Within ML-r²SCAN, MgZn₂CuSnPd in I4mm is found to have a shear modulus μ of 27.7 GPa. Within ML-r²SCAN, La₂MnPt₃Ga₄ in P4̄m2 is found to have a shear modulus μ of 29.4 GPa.